1. Al1 B2 H2 O8 P1 in P1, no. 1: ML-r²SCAN, quasi-harmonic to first order average linear CTE at 300 K (r2SCAN) 5.2 ppm/°C
2. YMn9Si4 in I4/mcm: ML-r²SCAN, quasi-harmonic to first order average linear CTE at 300 K (r2SCAN) 12.7 ppm/°C
3. Co6 Cu2 Ni3 Si2 in P3, no. 143: ML-r²SCAN, quasi-harmonic to first order average linear CTE at 300 K (r2SCAN) 11.8 ppm/°C
4. C6H2CdN2O4 in P1: ML-r2SCAN αV/3 at 300 K 13.8 ppm/°C
5. Ba3 Bi2 Pt1 Sr1 in Immm, no. 71: ML-r²SCAN, quasi-harmonic to first order average linear CTE at 300 K (r2SCAN) 17.3 ppm/°C
6. Rh2PdZn3 in Cmmm: ML-r²SCAN, quasi-harmonic to first order average linear CTE at 300 K (r2SCAN) 11.3 ppm/°C
7. Ni7 Sn1 in Im-3m, no. 229: ML-r²SCAN, quasi-harmonic to first order average linear CTE at 300 K (r2SCAN) 12.2 ppm/°C
8. C4 Cs2 N4 Pt1 in I4/mcm, no. 140: ML-r²SCAN, quasi-harmonic to first order average linear CTE at 300 K (r2SCAN) 24.0 ppm/°C
9. Sm5Si3C in P63/mcm: ML-r2SCAN αV/3 at 300 K 10.4 ppm/°C
10. Bi1 K1 O6 Sr1 Te1 in P-1, no. 2: ML-r2SCAN αV/3 at 300 K 10.8 ppm/°C
11. K2 O2 Pt1 in I4/mmm, no. 139: ML-r2SCAN αV/3 at 300 K 22.9 ppm/°C
12. Ge3 Os13 in Pm-3m, no. 221: ML-r2SCAN αV/3 at 300 K 7.1 ppm/°C
13. Sc4 Y3 in P-1, no. 2: ML-r²SCAN, quasi-harmonic to first order average linear CTE at 300 K (r2SCAN) 10.3 ppm/°C
14. Bi8 O22 Ta3 V1 in P31m, no. 157: ML-r²SCAN, quasi-harmonic to first order average linear CTE at 300 K (r2SCAN) 9.7 ppm/°C
15. In1 O3 Sb1 in Pna21, no. 33: ML-r²SCAN, quasi-harmonic to first order average linear CTE at 300 K (r2SCAN) 8.1 ppm/°C
16. Cu1 In1 S3 Zr1 in P21/m, no. 11: ML-r²SCAN+rVV10 αV/3 at 300 K 18.0 ppm/°C